These calculated values have been blurred a little, so none is exact

α-Al2O3 in R-3c, Zn on the Al sublattice with Zn at a site normally held by Al as its nearest neighbour; approximate HSE06; binding energy (positive if they attract) (Fermi level at the conduction band's bottom): -0.28 eV
monoclinic ZrO2, Mg(Zr) diffusing via V(Zr) carrying total charge -6; approximate r2SCAN (remark: The guest and the vacancy have formal charges of one sign, so they may repel, and be kept together only by the definition); migration barrier (along [0 0 1]): 2.03 eV
4H-SiC, Sc occupying one Si site and the Si-on-C substitution on neighbouring sites; approximate HSE06 (remark: Sc_Si–Si_C(+4) may not be converged); binding energy associated with Sc_Si(0) + Si_C(+1) + 3 h⁺ → Sc_Si–Si_C(+4): 3.64 eV
quartz-type GeO2, 1NN complex of a vacant O site with Al on the Ge sublattice; approximate HSE06; 0/-1 ionization level above the VBM: 4.01 eV